Surrogate-model predictions

{"formula": "orthorhombic AlInN2 (100) [wurtzite (11-20)] grown on cubic HfPdSn (100)", "xc": "ML-predicted r2SCAN+rVV10", "work of separation [J/m²]": 2.11}
{"formula": "Pm-3m LaSn3(110) on Fd-3m ScNi2(100)", "xc": "ML-predicted r2SCAN+rVV10", "work of separation [J/m²]": 2.87}
{"formula": "rhombohedral Ni3C (10-14) grown on monoclinic ScTaO4 (11-1)", "xc": "ML-predicted r2SCAN+rVV10", "remark": "this method failed a lab check: work of separation", "work of separation [J/m²]": 1.34}
{"formula": "Pm-3m RuAl(110) on Pm-3m HoRh(111)", "xc": "ML-predicted r2SCAN+rVV10", "work of separation [J/m²]": 3.5}